Output of a DFT surrogate (not simulated directly):

Crystal, Space group, Case, Method, Surface energy σ [J m-2]
I2Cl4, P-1, (1 1 -1) surface plane, ML-r²SCAN+rVV10, 0.2
Y2Hf9Cu6PdRh6, C2, (20-1) surface, ML-r²SCAN, 1.7
Al9HfY2, P4/mmm, (1 1 1) surface plane, ML-r²SCAN, 1.3
Ta8TlC4S8, R-3m, (10-11) surface plane, ML-r²SCAN, 0.7